Q: What does ML-r2SCAN meta-GGA give for ordered Ba₂.₅Sr₁.₅Ni (Ibam, orthorhombic)?
A: The estimated electronic band gap is 0.00 eV.

Task: estimate the ML-r2SCAN meta-GGA result for YV5Rh7Au (P4/mmm).
Answer: estimated electronic band gap 0.00 eV

Task: estimate the ML-r²SCAN+rVV10 result for Cs2YScSe4 (P-3m1).
Answer: estimated electronic band gap 1.90 eV

Task: estimate the ML-r²SCAN+rVV10 result for Pt₂TiS₆ (C2/m, monoclinic).
Answer: estimated electronic band gap 0.71 eV